NiPt2Sn6 in P4bm by ML-r2SCAN -> figure of merit ρλ along the optimal transport axis 14.8 ×10⁻¹⁶ Ω m²
Sc10Ti3Al8Ga4Te5 in P1 by ML-r2SCAN -> figure of merit ρλ along the optimal transport axis 39.3 ×10⁻¹⁶ Ω m²
VZn3Pd12Au8 in P4/mmm by ML-r2SCAN -> figure of merit ρλ along the optimal transport axis 13.8 ×10⁻¹⁶ Ω m²
Au5 Bi1 La12 in Immm by ML-r2SCAN -> figure of merit ρλ along the optimal transport axis 28.9 ×10⁻¹⁶ Ω m²
Bi4 Mg4 Sn3 in Immm by ML-r2SCAN+rVV10 -> figure of merit ρλ along the optimal transport axis 14.9 ×10⁻¹⁶ Ω m²
Ti4Si2Mo9Pd8 in C2/m by ML-r2SCAN -> figure of merit ρλ along the optimal transport axis 14.8 ×10⁻¹⁶ Ω m²
N1 Tc2 in P-31m by ML-r2SCAN -> figure of merit ρλ along the optimal transport axis 8.8 ×10⁻¹⁶ Ω m²
Ba2PtGa in P21/m by ML-r2SCAN -> figure of merit ρλ along the optimal transport axis 16.1 ×10⁻¹⁶ Ω m²
Ir11 Pt2 Re6 Ru3 in P3 by ML-r2SCAN -> figure of merit ρλ along the optimal transport axis 8.8 ×10⁻¹⁶ Ω m²
Pt8CuTe2 in C2/m by ML-r2SCAN -> figure of merit ρλ along the optimal transport axis 14.3 ×10⁻¹⁶ Ω m²
Hf1 Se2 Sn4 Zr2 in C2 by ML-r2SCAN -> figure of merit ρλ along the optimal transport axis 19.4 ×10⁻¹⁶ Ω m²
Ga4 Ir1 Pd3 in Pm by ML-r2SCAN -> figure of merit ρλ along the optimal transport axis 11.3 ×10⁻¹⁶ Ω m²
ordered Zr0.5Ti0.5Te2 in C2/m by ML-r2SCAN+rVV10 -> figure of merit ρλ along the optimal transport axis 30.9 ×10⁻¹⁶ Ω m²
Ga6 La2 Zn3 in P-62m by ML-r2SCAN -> figure of merit ρλ along the optimal transport axis 22.0 ×10⁻¹⁶ Ω m²
Cu4 Ga1 Rh2 Sc1 in P-1 by ML-r2SCAN -> figure of merit ρλ along the optimal transport axis 12.1 ×10⁻¹⁶ Ω m²
Co2 Ni1 Rb1 S4 in P-1 by ML-r2SCAN -> figure of merit ρλ along the optimal transport axis 48.0 ×10⁻¹⁶ Ω m²
Mn1 P1 V1 in Pnma by ML-r2SCAN -> figure of merit ρλ along the optimal transport axis 15.8 ×10⁻¹⁶ Ω m²
Se4AlGe3 in P-31m by ML-r2SCAN -> figure of merit ρλ along the optimal transport axis 30.0 ×10⁻¹⁶ Ω m²
Bi6 Sn7 Tc1 in P3m1 by ML-r2SCAN+rVV10 -> figure of merit ρλ along the optimal transport axis 26.2 ×10⁻¹⁶ Ω m²
LaNiRhSi2 in I-4m2 by ML-r2SCAN -> figure of merit ρλ along the optimal transport axis 10.0 ×10⁻¹⁶ Ω m²
Ba6 Pd1 Pt5 Sc3 in P1 by ML-r2SCAN -> figure of merit ρλ along the optimal transport axis 31.9 ×10⁻¹⁶ Ω m²
Cr1 Ga3 Ir4 in P4/mmm by ML-r2SCAN -> figure of merit ρλ along the optimal transport axis 23.3 ×10⁻¹⁶ Ω m²
VNp2S6 in Immm by ML-r2SCAN -> figure of merit ρλ along the optimal transport axis 52.7 ×10⁻¹⁶ Ω m²
Zr7GaS12 in I4/mcm by ML-r2SCAN -> figure of merit ρλ along the optimal transport axis 28.8 ×10⁻¹⁶ Ω m²
VMo6Se8 in P1 by ML-r2SCAN -> figure of merit ρλ along the optimal transport axis 84 ×10⁻¹⁶ Ω m²
Ir9 Pd1 Zn2 in P4/mmm by ML-r2SCAN -> figure of merit ρλ along the optimal transport axis 7.4 ×10⁻¹⁶ Ω m²
Ga3 Ra2 Rh2 in C2/m by ML-r2SCAN -> figure of merit ρλ along the optimal transport axis 18.1 ×10⁻¹⁶ Ω m²
Al1 Ru4 Ti2 Y1 in R-3m by ML-r2SCAN -> figure of merit ρλ along the optimal transport axis 13.1 ×10⁻¹⁶ Ω m²
Al9 Er1 Os4 Si6 in P42/nmc by ML-r2SCAN -> figure of merit ρλ along the optimal transport axis 105 ×10⁻¹⁶ Ω m²
Ag2 Ge4 Y3 in P21/m by ML-r2SCAN -> figure of merit ρλ along the optimal transport axis 23.4 ×10⁻¹⁶ Ω m²
Co6 Mg1 Pd9 Ta5 in Fmm2 by ML-r2SCAN -> figure of merit ρλ along the optimal transport axis 23.6 ×10⁻¹⁶ Ω m²
WPtOs4 in Cmmm by ML-r2SCAN -> figure of merit ρλ along the optimal transport axis 6.45 ×10⁻¹⁶ Ω m²